Surrogate-model predictions

4H-SiC, Se on C's site next to interstitial F; ML-predicted HSE06; binding energy (positive if they attract) (Se_C(+1) + F_i(-1) → Se_C–F_i(0)): 0.85 eV
bixbyite In2O3, one Ca atom in place of a host In atom immediately neighbouring the Nb_In substitutional defect; estimated HSE06; complex binding energy for total charge +2: 0.43 eV